Surrogate-model predictions

With ML-HSE06, we obtain for tantalum replacing a hafnium atom beside substitutional beryllium on the hafnium sublattice in monoclinic HfO2 a defect-pair binding energy for Be_Hf(-2) + Ta_Hf(+1) → Be_Hf–Ta_Hf(-1) of 0.74 eV.